Values estimated by a neural network for materials that may not exist

Within ML-r2SCAN+rVV10, orthorhombic La3YAs4 (No. 25) is found to have an elastic constant (C13) of 42 GPa. tetragonal Ir3MnRh4 (No. 139) was studied in ML-r2SCAN, where its elastic constant (C13) equals 204 GPa. Within ML-r2SCAN, tetragonal Ta2TiNbC4 (No. 123) is found to have an elastic constant (C13) of 165 GPa. monoclinic Re5Ta3 (No. 3) was studied in ML-r2SCAN, where its elastic constant (C13) equals 214 GPa.